These calculated values have been blurred a little, so none is exact.

The predicted work of separation for hexagonal Sr(10$\bar{1}$0) deposited on rhombohedral Cs$_{2}$O(0001) (remark: this method failed a lab check: work of separation), using approximate r2SCAN+rVV10, is 0.72 J m⁻².
Modelling a nearest-neighbor C$_{i}$–Si$_{C}$ pair in 4H-SiC (remark: Si_C–C_i(+4) has rearranged away from the named sites; Si_C–C_i(+4) may not be converged; Si_C–C_i(+2) has rearranged away from the named sites) with approximate HSE, one finds that the E$_{CBM}$ - E(2+/4+) is 2.25 eV.
The E(3-/0) - E$_{VBM}$ for a nearest-neighbor C$_{O}$–Al$_{Hf}$ pair in ordered Hf$_{0.5}$Zr$_{0.5}$O$_{2}$ (Pc, an ordered alloy), according to approximate r²SCAN, is about 2.4 eV.
Using approximate r2SCAN+rVV10 with HSE06 band edges, we find that the valence-band edge of CdBr$_{2}$ above that of SnO for a SnO/CdBr$_{2}$ heterobilayer (remark: this method failed a lab check: barrier for holes) is about -1.65 eV.
The association energy (neutral defects, positive = bound) that approximate HSE assigns to a nearest-neighbor F$_{i}$–Vac$_{Si}$ pair in 4H-SiC (remark: v_Si–F_i can rearrange into a lower defect; v_Si can rearrange into a lower defect) is about 5.7 eV.
The approximate HSE number for the metastable E$_{CBM}$ - E(0/+) of a nearest-neighbor N$_{O}$–Al$_{Sn}$ pair in rutile SnO$_{2}$ (P4$_{2}$/mnm) (remark: the host may rearrange around Al_Sn–N_O(0)) is 1.24 eV.
Next is Cl_i at the Ge/Si$_{0.25}$Ge$_{0.75}$(001) heterointerface (1.59×10¹⁴ per cm²) (remark: another sort of site lies lower; the alloy is an ordered stand-in), where approximate r²SCAN puts the E(impurity at interface) − E(impurity in bulk Ge) at about -0.25 eV.
